| Compound | Space group | Method | Result |
|---|---|---|---|
| Ba2CaBiO6 | R-3 | ML-r2SCAN | formation energy per atom including spin-orbit coupling -2.3 eV/atom |
| 6H-perovskite Ba3DyRu2O9 | - | ML-r2SCAN shifted to the HSE06 gap | α at 589 nm (direct transitions only) 8 per μm |
| Y3C (yttrium carbide) | Pm-3m | ML-r2SCAN | spectral position of the reflectivity minimum 503 nm |
| Mg8Zr4Sc2In5Ga | C2 | ML-r2SCAN | cohesive energy per atom 3.3 eV/atom |
| KInThCl6 (potassium indium thorium chloride) | P-62c | ML-r2SCAN with spin–orbit coupling | SOC-induced conduction-band spin splitting 0 meV |
| Mn4Rh5Ge (manganese rhodium germanide) | P4/mmm | ML-r2SCAN | lightness (L*) 77 |
| Ac2CoAlO6 (actinium cobalt aluminum oxide) | R-3 | ML-r2SCAN+U | electronic zero-frequency reflectivity R(0) 0.15 |
| Ag2CoTi2S6 (silver cobalt titanium sulfide) | C2/m | ML-r2SCAN shifted to the HSE06 gap | α at 589 nm (direct transitions only) 18 per μm |